Formula	Space group	Functional	Result
ZnInAsS	R3m	ML-r2SCAN, quasi-harmonic to first order	mean linear thermal expansion at 300 K by r2SCAN 8 10⁻⁶/K
Zr in Mo at 400 K	-	ML-r²SCAN	free energy of segregation to grain boundaries -0.7 eV